Estimates for ideal, clean interfaces

We ran surrogate r²SCAN+rVV10 on a film of gallium (001) on ruthenium ditelluride (111) (remark: this method failed a lab check: work of separation) and found that its work of separation (WoS) is 1.77 J/m².
When a film of Ti₃O (101̄0) on ZnO₂H₂ (001) is calculated with surrogate r²SCAN+rVV10 (remark: this method failed a lab check: work of separation), the work of separation (WoS) is 2.5 J/m².
When a film of NdZn (111) on tin monoxide (001) is calculated with surrogate r²SCAN+rVV10 (remark: this method failed a lab check: work of separation), the work of separation (WoS) is 1.3 J/m².
We ran surrogate r²SCAN+rVV10 on Pnma Ir2Si(001) on Pn-3m SiC2N4(110) (remark: this method failed a lab check: work of separation) and found that its work of separation (WoS) is 0.66 J/m².
We ran surrogate r²SCAN+rVV10 on a film of Nb₃B₂ (110) on potassium sulfide (110) (remark: this method failed a lab check: work of separation) and found that its work of separation (WoS) is 1.11 J/m².
We ran surrogate r²SCAN+rVV10 on a film of KLaO₂ (101̄4) on calcium titanate (010) and found that its work of separation (WoS) is 2.52 J/m².
When a film of sodium bromide (100) on dicalcium silicide (100) is calculated with surrogate r²SCAN+rVV10, the work of separation (WoS) is 0.39 J/m².
We ran surrogate r²SCAN+rVV10 on a film of dicesium trisulfide (010) on strontium bismuth tantalate (100) and found that its work of separation (WoS) is 0.52 J/m².
We ran surrogate r²SCAN+rVV10 on a film of manganese(II) oxide (100) on SrMg₂N₂ (0001) and found that its work of separation (WoS) is 1.45 J/m².
We ran surrogate r²SCAN+rVV10 on a film of Ta₃S₂ (010) on copper zinc germanium selenide (001) (remark: this method failed a lab check: work of separation) and found that its work of separation (WoS) is 0.38 J/m².
We ran surrogate r²SCAN+rVV10 on the cobalt disilicide (110)/copper (001) interface (remark: this method has passed no lab check, and failed one on pairs that react) and found that its interfacial cleavage energy is 3.26 J/m².
When a film of iron palladium (001) on tin diselenide (0001) is calculated with surrogate r²SCAN+rVV10 (remark: this method failed a lab check: work of separation), the work of separation (WoS) is 3.07 J/m².
We ran surrogate r²SCAN+rVV10 on a film of LaZn (110) on Ca₃VN₃ (100) (remark: this method failed a lab check: work of separation) and found that its work of separation (WoS) is 1.2 J/m².
We ran surrogate r²SCAN+rVV10 on Co(0001) on Li3PO4(010) (lithiophosphate structure) (remark: this method failed a lab check: a work of adhesion's change between two substrates) and found that its interfacial cleavage energy is 0.69 J/m².
When a film of AuZn (100) on CaGa₂As₂ (112̄0) is calculated with surrogate r²SCAN+rVV10 (remark: this method failed a lab check: work of separation), the work of separation (WoS) is 1.63 J/m².
We ran surrogate r²SCAN+rVV10 on the hafnium nitride (001)/yttrium (0001) interface (remark: this method has passed no lab check, and failed one on pairs that react) and found that its interfacial cleavage energy is 2.56 J/m².
When a film of NdZn (110) on platinum (111) is calculated with surrogate r²SCAN+rVV10, the work of separation (WoS) is 4.26 J/m².
We ran surrogate r²SCAN+rVV10 on a film of BaNb₄O₆ (001) on niobium tetratelluride (100) and found that its work of separation (WoS) is 0.85 J/m².
We ran surrogate r²SCAN+rVV10 on a film of strontium telluride (100) on magnesium cyanamide (011̄2) and found that its work of separation (WoS) is 0.4 J/m².
When a film of Mg₂NF (001) on barium fluoride (110) is calculated with surrogate r²SCAN+rVV10, the work of separation (WoS) is 0.73 J/m².
We ran surrogate r²SCAN+rVV10 on a film of tantalum nitride (112̄0) (P6̄2m) on rubidium fluoride (100) (remark: this method failed a lab check: work of separation) and found that its work of separation (WoS) is 0.32 J/m².
We ran surrogate r²SCAN+rVV10 on a film of calcium chromate (100) on Ag₂GeS₃ (100) and found that its work of separation (WoS) is 0.29 J/m².
We ran surrogate r²SCAN+rVV10 on P4/mmm FePd(101) on F-43m VFeSb(110) (remark: this method failed a lab check: work of separation) and found that its work of separation (WoS) is 2.99 J/m².
When a film of strontium oxide (100) on silver hexafluorotantalate (001) is calculated with surrogate r²SCAN+rVV10, the work of separation (WoS) is 0.97 J/m².